{"formula": "Ti5Ir4Au", "sg": "P4/mmm", "xc": "ML-DFT-r2SCAN", "Poisson's ratio": 0.325}
{"formula": "Mg₂Ac₆ON", "sg": "Fm-3m, No. 225", "xc": "ML-r²SCAN+rVV10", "Poisson's ratio": 0.252}